compound  symmetry  system  theory  remark  result
AgInS$_2$(101) (I-42d) with a CdO(100) (Fm-3m) overlayer  -  -  ML-r2SCAN+rVV10 with HSE06 band edges  -  valence band step from AgInS$_2$ to CdO -0.63 eV
Ag$_2$NbSe$_4$(111) slab  Fddd  -  ML-r2SCAN meta-GGA  -  WF 5.36 eV
film of Sc$_3$InN(100) (Pm-3m) on LiF(100) (Fm-3m)  -  -  ML-r2SCAN+rVV10 with HSE06 band edges  this method failed a lab check  Schottky barrier Φ$_n$ 4.36 eV
Fm-3m SrS(100) on F-43m InP(110)  -  -  ML-r2SCAN+rVV10 with HSE06 band edges  -  valence band step from InP to SrS -0.94 eV
Ba$_2$CuSn$_3$(111) slab  Fmmm  -  ML-r2SCAN+rVV10  -  γ$_{surf}$ 0.70 J/m^2
amorphous Y$_{16.3}$Al$_{14.8}$Si$_{3.4}$Ta$_{3.4}$O$_{62}$  -  -  ML-r2SCAN meta-GGA  a learned potential made the glass  ΔE$_{form}$ -3.39 eV/atom
La4Si2O7S3  I41/amd  -  ML-HSE06 hybrid DFT  -  predicted band-gap energy 3.76 eV
Cd$_2$TeSe  P-4m2  In-for-Cd substitution (InCd)  ML-r2SCAN+rVV10 with HSE06 band edges  further charges may be stable  (+/0) level relative to the valence band maximum 1.35 eV